Crystal  Symmetry  Method  Enthalpy of formation [eV/atom]
Hf$_{4}$InC$_{2}$Bi  P-6m2, No. 187  ML-r²SCAN  -0.7